Estimated by a model fitted to DFT

| formula | functional | remark | work of separation [J/m²] |
|---|---|---|---|
| cubic BaSe(100)/tetragonal Zr$_3$GeO$_8$(101) interface | ML-predicted r2SCAN+rVV10 | - | 1.16 |
| α-Ti$_3$AlC$_2$(0001)/cubic Laves phase LuIr$_2$(100) interface | ML-predicted r2SCAN+rVV10 | - | 4.69 |
| cubic Bi$_4$Si$_3$O$_{12}$(100)/orthorhombic GeAsSe(001) interface | ML-predicted r2SCAN+rVV10 | - | 0.23 |
| Cmce Ga(100) on Pm-3n Nb3Te(111) | ML-predicted r2SCAN+rVV10 | - | 3.33 |
| orthorhombic Ni$_2$Si(001)/tetragonal Sn(100) interface | ML-predicted r2SCAN+rVV10 | - | 2.42 |
| Cmcm ZrSi(001) on Cmcm ZrSi2(001) | ML-predicted r2SCAN+rVV10 | - | 2.6 |
| cubic Ge(111)/trigonal Pd$_3$P$_2$S$_8$(0001) interface | ML-predicted r2SCAN+rVV10 | - | 0.39 |
| P3221 CaIr2P2(10-10) on Pnma CaH2(100) | ML-predicted r2SCAN+rVV10 | - | 1.49 |
| CuZn(110) on B2O3(01−11) (trigonal boria structure) | ML-predicted r2SCAN+rVV10 | this method failed a lab check: a work of adhesion's change between two substrates | 0.28 |
| D03 LaMg$_3$(100)/cubic CoGa(110) interface | ML-predicted r2SCAN+rVV10 | - | 2.37 |
| Fd-3m HfMo2(100) on Pnma Sb2S3(100) | ML-predicted r2SCAN+rVV10 | this method failed a lab check: work of separation | 3.68 |
| oP$_{10}$-CrB$_4$(101)/chalcopyrite CaGeN$_2$(001) interface | ML-predicted r2SCAN+rVV10 | this method failed a lab check: work of separation | 3.1 |